# Approximate values from a learned model (not calculations)

Q: What does ML-r²SCAN give for Ca3Bi4P12Pd8 in #139?
A: The resistivity at 300 K is 62 μΩ cm.